# Values estimated by a neural network for known or invented materials

crystal	space group	case	functional	remark	acceptor ionization energy (0/−1) [eV]
wurtz-stannite Cu2CdSiSe4	-	Cu-site vacancy	ML-r2SCAN with HSE06 band edges	further charges may be stable	0.05
Ga2TeSe2	I41md	As incorporated on the Te sublattice	ML-HSE06	further charges may be stable	0.80
BaGa4O7	Pmn21	Ti incorporated on the Ga sublattice	ML-HSE06	further charges may be stable	4.85
CdTiN2	P3m1	N vacancy	ML-HSE06	further charges may be stable	1.56
Bi2Ge2O7	C2/m	Ge-site vacancy	ML-r2SCAN with HSE06 band edges	further charges may be stable	1.05
ScAl7N8	Cm	Al-on-N antisite defect	ML-DD-RSH-CAM	further charges may be stable	4.68
AgBiSCl2	Cmcm	Ni on Bi's site	ML-r2SCAN with HSE06 band edges	further charges may be stable	0.28
Sr4Nb2O9	P63/m	Ni incorporated on the Nb sublattice	ML-r2SCAN with HSE06 band edges	further charges may be stable	1.63
BaAl4S7	Pmn21	K on Al's site	ML-r2SCAN with HSE06 band edges	further charges may be stable	1.44
ZnP2S6	C2/c	Li incorporated on the Zn sublattice	ML-DD-RSH-CAM	further charges may be stable	0.69
Ba2CaB6O12	R-3	O self-interstitial	ML-DD-RSH-CAM	further charges may be stable	4.57
YNiSb	F-43m	Ba on Sb's site	ML-HSE06	further charges may be stable	0.07
TeSe5	C2	O incorporated on the Se sublattice	ML-r2SCAN+rVV10 with HSE06 band edges	further charges may be stable	1.01
CaZrO3	Pnma	N on O's site	ML-HSE06	further charges may be stable	2.20
Cu2InBSe4	I-4	Mg incorporated on the In sublattice	ML-r2SCAN with HSE06 band edges	further charges may be stable	0.04
Mg3ZnO4	Pm-3m	C incorporated on the O sublattice	ML-r2SCAN with HSE06 band edges	further charges may be stable	2.44
CsAgTe	Pmma	Te-on-Cs antisite defect	ML-HSE06	further charges may be stable	0.84
BaCaFeF7	P2/c	Fe vacancy	ML-r2SCAN with HSE06 band edges	further charges may be stable	2.52
NaAgO	I4/mmm	Ag self-interstitial	ML-r2SCAN+rVV10 with HSE06 band edges	further charges may be stable	1.80
Rb3(O2)F2	Immm	Rb-on-F antisite defect	ML-HSE06	further charges may be stable	2.64
BiCuPtS3	P212121	Cu on Pt's site	ML-HSE06	further charges may be stable	0.93
Cs2NaNi3RhTe6	R-3m	Sr incorporated on the Cs sublattice	ML-HSE06	further charges may be stable	1.29
Mg2In5Ag5Te10S2	Pmma	S-site vacancy	ML-HSE06	further charges may be stable	0.93
SiAs2	Pbam	Ge incorporated on the As sublattice	ML-DD-RSH-CAM	further charges may be stable	0.53
Li2In2Te3S	C2	Mg on In's site	ML-DD-RSH-CAM	further charges may be stable	0.42
Sr15ZrAl7In7Se31	I-4	N on Se's site	ML-HSE06	further charges may be stable	0.23
Ag2SrGeO4	I-4	Ge-site vacancy	ML-r2SCAN with HSE06 band edges	further charges may be stable	1.14
Zn(NH3)CO3	Pna21	Li incorporated on the Zn sublattice	ML-HSE06	further charges may be stable	1.06
GeSi3	P-4m2	N on Ge's site	ML-r2SCAN with HSE06 band edges	further charges may be stable	0.77
Sr2SbN3	P21	Sb vacancy	ML-r2SCAN with HSE06 band edges	further charges may be stable	2.10
CaPt2PbSe4	I222	Cd incorporated on the Ca sublattice	ML-HSE06	further charges may be stable	0.90
Li3BO3	P21/c	Co on Li's site	ML-HSE06	further charges may be stable	5.92